Compound	Symmetry	Functional	Spin-splitting parameter α of the conduction band [eV Å]
Rb4Sr3Bi2C4O16	P-1	ML-r²SCAN + SOC	0.0000
CsCl-type KF	-	ML-r²SCAN + SOC	0.0000
PbC6F5	Cmcm	ML-r²SCAN + SOC	0.0000
Cd4Te6O13Cl6	P-1	ML-r²SCAN + SOC	0.0000
Na2YIO6	P2_1/c	ML-r²SCAN + SOC	0.0000
Li2TeCl6	Pbca	ML-r²SCAN + SOC	0.0000
Ba3Sc2O5Te	P4/mmm	ML-r²SCAN + SOC	0.0000
KSrLaBr6	P-31c	ML-r²SCAN + SOC	0.0000
C15F13ClN4O	P21/c	ML-r²SCAN + SOC	0.0000
BeIn4As4S	R3m	ML-r²SCAN + SOC	0.1955
Tl2ZrCl5F	I4mm	ML-r²SCAN + SOC	0.0766
Bi2MgTiO6	P4mm	ML-r²SCAN + SOC	0.2764
Rb3Sr4Zn4PO12	P1	ML-r²SCAN + SOC	0.0565
Ca3In2Ge3O12	Ia-3d	ML-r²SCAN + SOC	0.0000
YCuBSe3	C2/m	ML-r²SCAN + SOC	0.0000
Ag2NiP2O7	C2/c	ML-r²SCAN + SOC	0.0000
K2Sc2TiO6	C2/m	ML-r²SCAN + SOC	0.0000
Ce6H6CaN8O4	C2/c	ML-r²SCAN + SOC	0.0000
BaZrI6	C2/m	ML-r²SCAN + SOC	0.0000
BiZr3F15	P-1	ML-r²SCAN + SOC	0.0000
Sc2Au5F21	P-1	ML-r²SCAN + SOC	0.0000
Cd2Te7O17Cl2	P2/c	ML-r²SCAN + SOC	0.0000
Mg2Al2Se4S	P-3m1	ML-r²SCAN + SOC	0.0000
K7BaSbTe3	Immm	ML-r²SCAN + SOC	0.0000